# ML estimates for known or invented materials (not calculations)

crystal; space group; method; remark; result
La2Ho5PbSe; R-3; ML-r2SCAN; probably metallic, and in good metals electrons carry most of the heat; minimum lattice thermal conductivity κ_min 0.381 W/mK
ZnTa2O5; Pmmm; ML-r2SCAN; -; volume 12.4 A^3/atom